# Predictions of a model fitted to DFT for possibly hypothetical materials (not calculations)

Formula & Symmetry & Case & Method & Remark & Result \\
\hline
intermetallic PtGaSn$_2$ & No. 123 & - & ML-r²SCAN & - & Drude plasma frequency 6.74 eV \\
amorphous aluminum lanthanum oxynitride (La/(Al+La) = 0.08, N/(N+O) = 0.43) & - & - & ML-r²SCAN & a learned potential made the glass & static relative permittivity ε$_r$ 11.0 \\
mercury aluminum sulfide HgAl$_2$S$_4$ & No. 82 & - & ML-HSE06+D3 & - & estimated bandgap energy 3.22 eV \\
a-Ta$_{0.91}$Pb$_{0.09}$O$_{2.36}$ & - & - & ML-r2SCAN+rVV10 & a learned potential made the glass & Young's modulus E 83 GPa \\
film of IrMo on Al$_2$O$_3$, with 7 interfacial O atoms per nm² & - & - & ML-r²SCAN & a learned potential made the glass & work per unit area to separate the interface without relaxation 2.04 J m⁻² \\
Sc$_3$Si$_5$ contact to ZnSe(001) & - & - & ML-r²SCAN & - & interface energy per unit area -0.27 J m⁻² \\
tetragonal TiAl$_3$(112)/β-ZrMo$_2$O$_8$(20$\bar{1}$) stack & - & - & ML-r2SCAN+rVV10 with HSE06 band edges & this method failed a lab check & n-type Schottky barrier height 0.44 eV \\
hafnium rhodium boride HfRhB$_2$ & No. 62 & (100) surface plane & ML-r²SCAN & - & vacuum work function 3.53 eV \\
Ca2Ru3O8 & C2/m & (31-1) surface, from the bulk band edges & ML-HSE & - & valence band maximum below the vacuum level 5.78 eV \\
Be$_2$SiS$_2$Br$_4$ & No. 43 & - & ML-r²SCAN & - & estimated bandgap energy 4.14 eV \\
largely disordered CuNb on amorphous ZrO2 with 7 O/nm² between them & - & - & ML-r²SCAN & a learned potential made the glass; this method failed a lab check & WF_eff 4.24 eV \\
ZrGeSi & Fdd2 & (101) surface & ML-r²SCAN & - & surface energy γ 1.49 J m⁻² \\